Formula; Space group; Case; Method; Remark; Result
trigonal NiSe6P2; P-3m1, #164; -; ML-r²SCAN+D4; -; bulk elastic modulus 28.3 GPa
interface of Zn0.25Cd0.5625Mg0.1875Se with Al0.625Ga0.375As0.4375Sb0.5625, pseudomorphic on Zn0.6875Cd0.3125Se(001); -; -; ML-HSE06+SOC; this method failed a lab check; band offset VBM(Zn0.25Cd0.5625Mg0.1875Se) − VBM(Al0.625Ga0.375As0.4375Sb0.5625) -1.33 eV
orthorhombic Y7LaRa14PO25F7; Ibam, #72; -; ML-HSE; -; predicted band-gap energy 4.63 eV
tetragonal TiGeO4; I41/a, #88; -; an ML model of an optimally tuned hybrid with spin-orbit coupling; -; predicted band-gap energy 4.65 eV
CoFe7; P-6m2; (10-10) surface; ML-r²SCAN; -; O adsorption energy (r2SCAN) -1.22 eV
monoclinic ZnGeN2 (zinc germanium dinitride); P21/c, #14; (10-2)-oriented surface, from the bulk band edges; ML-HSE; -; ionization energy 6.58 eV
orthorhombic NbAcO4; Cmc21, #36; -; ML-r²SCANh; without LO-TO splitting; highest Γ-point phonon frequency 839 cm⁻¹
orthorhombic Mo3GaN5; Pna21, #33; point defect V_{N}^0, N-rich; ML-r²SCAN; -; formation enthalpy 1.70 eV
cubic BiIrZr; F-43m, #216; point defect Sn_{Bi}; ML-HSE; further charges may be stable; donor level (0/+) above E_v 0.01 eV
cubic SrZrO3 (110) deposited on cubic La2O3 (110); -; -; ML-r²SCAN+rVV10 with HSE06 band edges; -; band offset VBM(SrZrO3) − VBM(La2O3) -0.31 eV
rhombohedral Pb2ZrTiO6 (lead zirconate titanate 50/50); R3m, #160; point defect F_{O}; ML-r²SCAN with HSE06 band edges; further charges may be stable; donor level (0/+) above E_v 3.20 eV
cubic Si6Ir2RuO18; P213, #198; -; ML-r²SCAN; -; enthalpy of formation -2.23 eV atom⁻¹
orthorhombic Ni6Co7FeMn; Pmmm, #47; -; ML-r²SCAN; -; shear elastic modulus 97 GPa
Li2O (111) deposited on SrZrN2 (10-14), coincidence cell 2; -; -; ML-r²SCAN+rVV10 with HSE06 band edges; -; band offset VBM(Li2O) − VBM(SrZrN2) -2.32 eV
orthorhombic CrMgN2; Pna21, #33; (100)-oriented surface; ML-GGA-PBEsol; -; surface energy γ 1.46 J/m2
melt-quenched amorphous Zr0.4Ca0.31B0.29O1.545; -; -; ML-r²SCAN+rVV10; a learned potential made the glass; E_form -3.30 eV atom⁻¹
GaO(OH); Cm; -; ML-HSE; -; predicted band-gap energy 5.04 eV
interface of Al0.1875Ga0.8125N with In0.0625Al0.9375N, pseudomorphic on AlN(0001); -; -; ML-HSE06+SOC; this method failed a lab check; band offset VBM(Al0.1875Ga0.8125N) − VBM(In0.0625Al0.9375N) 0.56 eV
Ca3MgHf2O8; Cmc21; (110) surface; ML-r²SCAN; -; ionization energy 5.42 eV
rhombohedral Rh5Pd5Ni6Cu4; R32, #155; -; ML-r²SCAN; -; bulk elastic modulus 200 GPa
tetragonal Bi2O3 (bismuth sesquioxide); P-4, #81; (001)-oriented surface, from the bulk band edges; ML-r²SCAN; -; ionization energy 5.35 eV
interface of K0.5Na0.5TaO3 with PbTiO3, pseudomorphic on SrTiO3(001); -; -; an ML model of a dielectric-dependent hybrid+SOC; this method failed a lab check; band offset CBM(PbTiO3) − CBM(K0.5Na0.5TaO3) -0.27 eV
monoclinic MnNiTe4; P2/m, #10; -; ML-HSE; -; predicted band-gap energy 0.00 eV